MgRu₂Au [P4/nmm] by ML-r2SCAN => compressional wave velocity 4.77 km/s
Zr₂TaAg₆ [P6/mmm] by ML-r2SCAN => resistivity × MFP along the best axis 8.8 ×10⁻¹⁶ Ω m²
Co2SiNi4PtPb2 [F-43m] by ML-r2SCAN => solar absorptance α_s (opaque) 40.1 %
hexagonal MoS₂(0001)/cubic HfRu(110) stack by ML-r2SCAN+rVV10 => minimum interfacial distance 2.41 Å
K3Cu5O4 [P21/c] by ML-r2SCAN+U => net magnetic moment μ 0.000 μB per atom
CuMnK2Te4 [I-42m] by ML-r2SCAN+rVV10 => vibrational free energy at 1000 K -533 meV per atom
Na₇AgCl₄O₂ [F222] by ML-r2SCAN => electron Fröhlich parameter α_e 2.95
ordered W₃Ge₀.₅Si₀.₅ [Pmma] by ML-r2SCAN => density of states at the Fermi level 0.355 per eV per atom
Nb₃Zr₄TiMg₈ [R3̄m] by ML-r2SCAN => lowest free-carrier plasma energy 2.26 eV
Ac₃ScAl₂O₉ [P3̄m1] by ML-r2SCAN => estimated a_V (lowest direct gap) -0.58 eV
Ca₄CdO₅ [C2/m] by ML-r2SCAN+rVV10 => average volume per atom 13.5 Å³/atom
Sr₂Ge₂OSe₂F₂ [I4/mmm] by ML-HSE06 => electronic polarisability 27.5 Å³ per formula unit